Estimated by a model fitted to DFT

Compound & Method & Work of separation W_sep [J/m2] \\
\hline
Sn(100) (I4_1/amd)/MnSb(10-10) (P6_3/mmc) & ML-predicted r2SCAN+rVV10 & 1.03 \\
MgAu(111) (Pm-3m)/AuSn(10-11) (P6_3/mmc) & ML-predicted r2SCAN+rVV10 & 1.85 \\
Ta2C(01-11) (P-3m1)/Ag3Sn(100) (Pmmn) & ML-predicted r2SCAN+rVV10 & 2.31 \\
RbLuS2(0001) (R-3m)/Cs2P3(111) (Fmmm) & ML-predicted r2SCAN+rVV10 & 0.32 \\